Estimated by a model fitted to DFT

According to surrogate r2SCAN+rVV10, P3112 V6C5(0001) on Pnma SrCO3(100) (remark: this method failed a lab check: work of separation) has an interface separation energy of 1.08 J/m².
At the surrogate r2SCAN+rVV10 level, Ni$_{3}$N(0001) [P6$_{3}$22] on Si(111) [Fd$\bar{3}$m] (remark: this method failed a lab check: work of separation) shows an interface separation energy of 3.93 J/m².